These calculated values have been blurred a little, so none is exact

With approximate HSE06, we obtain for the Al_Si-Se_Si pair in silicon a complex binding energy for total charge +1 of 1.31 eV. Calculations on a complex of a Mg_Zr substitution and a Si_Zr substitution in baddeleyite (ZrO2) with approximate HSE06 (remark: some electrons of Mg_Zr–Si_Zr(-3) may be the host's own; some electrons of Si_Zr(-2) may be the host's own) yield a binding energy with the Fermi level at the conduction band's bottom of 0.05 eV.